Approximate values from a learned model for possibly hypothetical materials (not calculations)

formula & space group & case & method & specific surface energy [J/m²] \\
\hline
tetragonal Ti$_{4}$NbIn$_{3}$Ru$_{3}$ & P$\bar{4}$2m, tetragonal & (001) face & ML-r²SCAN & 1.6 \\
EuY4Cu8Os2 & Immm & (130) surface & ML-r²SCAN & 1.4 \\